Estimates for ideal, clean interfaces

{"compound": "PtAs2 (100) (Pa-3)/NdOCl (001) (P4/nmm)", "method": "ML-predicted r2SCAN+rVV10", "work of separation [J m-2]": 0.59}